Rough figures, taken from calculations and perturbed at random

A Ti–Y defect pair (Ti_Hf–Y_Hf) in ordered Hf0.5Zr0.5O2 (Pc) (ordered alloy structure) was studied in approximate HSE, where its E_b (positive = bound) for Ti_Hf[-1] + Y_Hf[-1] → (Ti_Hf-Y_Hf)[-2] equals -0.36 eV.
A Cl–H defect pair (Cl_O–H_i) in α-Al2O3 was studied in approximate HSE, where its E_b (positive = bound) for Cl_O[+1] + H_i[+1] → (Cl_O-H_i)[+2] equals 0.59 eV.
Sn on In's site next to a vacancy of O in bixbyite In2O3 (Ia-3) was studied in approximate HSE, where its E_b (positive = bound) for Sn_In[+1] + v_O[+1] + e⁻ → (Sn_In-v_O)[+1] equals -0.1 eV.
Within approximate HSE, a Mg dopant on a Si site complexed with a vanadium dopant on a Si site in 4H-SiC is found to have an E_b (positive = bound) for Mg_Si[-1] + vanadium_Si[0] → (Mg_Si-vanadium_Si)[-1] of 1.01 eV.
Within approximate HSE, Be on In's site next to S on P's site in zinc-blende InP (F-43m) is found to have an E_b (positive = bound) for Be_In[-1] + S_P[+1] → (Be_In-S_P)[0] of 0.15 eV.
Within approximate HSE, C on O's site next to interstitial F in monoclinic HfO2 (P21/c) (remark: C_O–F_i can rearrange into a lower defect; F_i can rearrange into a lower defect) is found to have an E_b (positive = bound) for E_F at the CBM of -0.05 eV.
Within approximate HSE, a C–vacancy defect pair (C_N–v_N) in c-BN (remark: C_N–v_N can rearrange into a lower defect; v_N can rearrange into a lower defect) is found to have an E_b (positive = bound) for C_N[-1] + v_N[0] → (C_N-v_N)[-1] of 0.08 eV.
A S–H defect pair (S_C–H_i) in diamond (C) was studied in approximate HSE, where its E_b (positive = bound) for E_F at midgap equals 3.18 eV.
Within approximate HSE, a Si–vacancy defect pair (Si_Al–v_Al) in wurtzite AlN (P6_3mc) (remark: v_Al can rearrange into a lower defect) is found to have an E_b (positive = bound) for Si_Al[+1] + v_Al[-3] → (Si_Al-v_Al)[-2] of 1.83 eV.
An oxygen–silicon divacancy (v_O–v_Si) in zircon (ZrSiO4) was studied in approximate HSE (remark: the host may rearrange around v_O–v_Si(+1); v_O–v_Si can rearrange into a lower defect; the host may rearrange around v_Si(-1); v_Si can rearrange into a lower defect), where its E_b (positive = bound) for v_O[+2] + v_Si[-1] → (v_O-v_Si)[+1] equals 3.83 eV.
A Sb–Se defect pair (Sb_Si–Se_Si) in diamond cubic Si (Fd-3m) was studied in approximate HSE, where its E_b (positive = bound) for Sb_Si[+1] + Se_Si[0] + e⁻ → (Sb_Si-Se_Si)[0] equals 0.79 eV.
An In–Li defect pair (In_Ga–Li_Ga) in beta-Ga2O3 (C2/m) was studied in approximate HSE (remark: the host may rearrange around In_Ga–Li_Ga(+2)), where its E_b (positive = bound) for Fermi level at the host's own trapped hole's level equals 0.14 eV.
Within approximate HSE, a Na–Sc defect pair (Na_Sr–Sc_Ti) in tetragonal SrTiO3 (remark: sensitive to the host's soft mode; the perfect host can distort, which the reference lacks; the host may rearrange around Na_Sr–Sc_Ti(0)) is found to have an E_b (positive = bound) for Na_Sr[-1] + Sc_Ti[-1] + 2 h⁺ → (Na_Sr-Sc_Ti)[0] of 0.75 eV.
A Mg–Si defect pair (Mg_Sc–Si_Sc) in bixbyite Sc2O3 was studied in approximate HSE (remark: the host may rearrange around Mg_Sc(+1)), where its E_b (positive = bound) for Mg_Sc[+1] + Si_Sc[+1] → (Mg_Sc-Si_Sc)[+2] equals 1.07 eV.
Within approximate HSE, a Mg–H defect pair (Mg_Ti–H_i) in anatase TiO2 (I4_1/amd) is found to have an E_b (positive = bound) for neutral pair from neutral constituents of 2.65 eV.
O on P's site next to Zn on Ga's site in zinc-blende GaP (F-43m) was studied in approximate HSE, where its E_b (positive = bound) for neutral pair from neutral constituents equals 1.91 eV.
A Zr–vacancy defect pair (Zr_Si–v_Si) in quartz (SiO2) (P3_221) was studied in approximate HSE (remark: Zr_Si–v_Si can rearrange into a lower defect), where its E_b (positive = bound) for Zr_Si[0] + v_Si[0] → (Zr_Si-v_Si)[0] equals 2.75 eV.
A N–H defect pair (N_O–H_i) in A-type La2O3 was studied in approximate HSE, where its E_b (positive = bound) for neutral pair from neutral constituents equals 4.09 eV.
A Hf–Si defect pair (Hf_Si–Si_N) in β-Si3N4 (P6_3/m) was studied in approximate HSE (remark: Hf_Si–Si_N(+4) may not be converged), where its E_b (positive = bound) for Hf_Si[0] + Si_N[+2] + 2 h⁺ → (Hf_Si-Si_N)[+4] equals 3.44 eV.
Within approximate HSE, Ga on Zn's site next to a vacancy of O in InGaZnO4 (P2/m) (an ordered alloy) is found to have an E_b (positive = bound) for Ga_Zn[+1] + v_O[+2] → (Ga_Zn-v_O)[+3] of -0.88 eV.
Within approximate HSE, a F–S defect pair (F_N–S_N) in alpha-GaN is found to have an E_b (positive = bound) for F_N[0] + S_N[+1] → (F_N-S_N)[+1] of 0.9 eV.
Within approximate HSE, F on O's site next to N on O's site in MgO (Fm-3m) is found to have an E_b (positive = bound) for F_O[+1] + N_O[+1] → (F_O-N_O)[+2] of -0.64 eV.
Ag on Cd's site next to P on Te's site in zinc-blende CdTe (F-43m) was studied in approximate HSE (remark: the host may rearrange around P_Te(+1)), where its E_b (positive = bound) for Ag_Cd[0] + P_Te[+1] + h⁺ → (Ag_Cd-P_Te)[+2] equals 0.85 eV.
Ti on Hf's site next to a vacancy of Hf in HfSiO4 (I41/amd) was studied in approximate HSE (remark: the host may rearrange around Ti_Hf–v_Hf(+2); the host may rearrange around v_Hf(+2)), where its E_b (positive = bound) for Ti_Hf[0] + v_Hf[+2] → (Ti_Hf-v_Hf)[+2] equals 0.48 eV.
A B–Zn defect pair (B_Ga–Zn_Ga) in cubic GaAs was studied in approximate HSE, where its E_b (positive = bound) for E_F at the CBM equals -0.23 eV.
Within approximate HSE, As on Ge's site next to S on Ge's site in diamond-cubic Ge (Fd-3m) is found to have an E_b (positive = bound) for E_F at the CBM of 1.25 eV.
Within approximate HSE, an As–vacancy defect pair (As_Ge–v_Ge) in rutile GeO2 (remark: As_Ge–v_Ge can rearrange into a lower defect; v_Ge(-4) may not be converged; v_Ge can rearrange into a lower defect) is found to have an E_b (positive = bound) for E_F at the CBM of 1.78 eV.
Within approximate HSE, a N–Ta defect pair (N_O–Ta_Zr) in m-ZrO2 is found to have an E_b (positive = bound) for neutral pair from neutral constituents of 4 eV.
Within approximate HSE, a Hf–N defect pair (Hf_Al–N_O) in rhombohedral perovskite LaAlO3 (remark: Hf_Al–N_O(+4) has rearranged away from the named sites; Hf_Al–N_O(+4) may not be converged) is found to have an E_b (positive = bound) for Hf_Al[+1] + N_O[+3] → (Hf_Al-N_O)[+4] of -0.41 eV.
Within approximate HSE, a F–K defect pair (F_O–K_Sn) in romarchite (SnO) is found to have an E_b (positive = bound) for E_F at midgap of 0.89 eV.
A vacancy of Ge next to interstitial H in zinc-blende SiGe (F-43m) (an ordered alloy) was studied in approximate HSE (remark: v_Ge–H_i(-1) can rearrange into a lower defect; v_Ge(0) can rearrange into a lower defect), where its E_b (positive = bound) for v_Ge[0] + H_i[-1] → (v_Ge-H_i)[-1] equals 2.16 eV.
Within approximate HSE, a beryllium–oxygen divacancy (v_Be–v_O) in wurtzite BeO (P6_3mc) is found to have an E_b (positive = bound) for v_Be[-2] + v_O[0] → (v_Be-v_O)[-2] of 0.61 eV.